| Formula | Space group | System | Method | Remark | Result |
|---|---|---|---|---|---|
| film of cubic C(110) on tetragonal Si3Ge(110) [diamond structure (100)], fit 2 | - | - | ML-r²SCAN+rVV10 with HSE06 band edges | - | valence band lineup (C measured from Si3Ge) -0.62 eV |
| Ru alloyed with La (T = 600 K) | - | - | ML-DFT-r2SCAN | - | ΔG_seg at grain boundaries -1.61 eV |
| orthorhombic ordered In0.2Al0.8Co | Pmmm, No. 47 | - | ML-DFT-r2SCAN | - | predicted Eg 0.00 eV |
| a-SiO2/a-HfO2 (oxide layer: 50% Tb + 50% V) | - | - | ML-DFT-r2SCAN | a learned potential made the glass; this method failed a lab check; the HfO2 is largely crystalline | threshold voltage shift -0.234 V |
| Sn2AsP | P-6m2 | - | ML-DFT-r2SCAN | - | electrical resistivity at 300 K 15.4 micro-ohm cm |
| Zn6Te23 | Fm-3m | - | ML-DFT-r2SCAN | - | incompressibility 30.6 GPa |
| Sr2Sn | Pnma | interstitial Ag | ML-r²SCAN with HSE06 band edges | further charges may be stable | (+/0) defect level above the top of the valence band 0.53 eV |
| monoclinic PdAgSr2S2O12 | P2_1/c, No. 14 | - | ML-r²SCAN+rVV10 | - | incompressibility 67 GPa |
| orthorhombic Ta6Co3Si2NiIr8 | Immm, No. 71 | - | ML-DFT-r2SCAN | - | orientation-averaged linear expansion coefficient α(300 K) 6.8 ppm/K |
| In0.8125Al0.1875As0.875Sb0.125/InSb0.125As0.875 heterojunction, (001) orientation, at the in-plane lattice constant of InP | - | - | ML-HSE06 + SOC | this method failed a lab check | valence band lineup (In0.8125Al0.1875As0.875Sb0.125 measured from InAs0.875Sb0.125) -0.14 eV |
| melt-quenched amorphous antimony-tellurium-sulfur (26 at.% Sb, 6 at.% Te and 68 at.% S) | - | - | ML-DFT-r2SCAN | a learned potential made the glass | total dielectric constant (electronic + ionic) 16.5 |
| monoclinic CrSi3 | P2_1/m, No. 11 | - | ML-r²SCAN, quasi-harmonic to first order | - | r²SCAN orientation-averaged coefficient of linear thermal expansion at room temperature 7.5 ppm/K |